Estimates for ideal, clean interfaces

| formula | method | remark | work of separation (WoS) [J/m²] |
|---|---|---|---|
| film of ZrIr₃ (100) (Pm3̄m) on Pa (110) (I4/mmm) | surrogate r2SCAN+rVV10 | - | 6.4 |
| film of Ti₂AlC (0001) (P6₃/mmc) on K₂S (110) (Fm3̄m) | surrogate r2SCAN+rVV10 | this method failed a lab check: work of separation | 1.2 |